Task: estimate the ML-r2SCAN result for Ba₄Ra₄CuAs₄W₃O₂₄ in P-1.
Answer: gap to the next-higher conduction band in the same spin channel 1.1 eV

Task: estimate the ML-r²SCAN+U+rVV10 result for Co₆Mn₂Ba₃Rb₃I₂Br₂₆ in P-1.
Answer: gap to the next-higher conduction band in the same spin channel 0.0 eV

Q: What does ML-r2SCAN give for Ru₂RaSr₆O₁₂ in C2/m?
A: The gap to the next-higher conduction band in the same spin channel is 0.0 eV.

Task: estimate the ML-r²SCAN+U result for CaMn4O8 in P-1.
Answer: gap to the next-higher conduction band in the same spin channel 0.3 eV

Task: estimate the ML-r²SCAN+U result for GaIn₂MnO₆ in P1.
Answer: gap to the next-higher conduction band in the same spin channel 1.5 eV

Task: estimate the ML-r²SCAN+U result for Ca₂BUO₆ in Pc.
Answer: gap to the next-higher conduction band in the same spin channel 0.0 eV

Task: estimate the ML-r²SCAN+U result for K4Co7(PO4)6 in Cm.
Answer: gap to the next-higher conduction band in the same spin channel 0.0 eV

Task: estimate the ML-r²SCAN+U result for BaNp2Fe2Ge2O13 in P1.
Answer: gap to the next-higher conduction band in the same spin channel 0.1 eV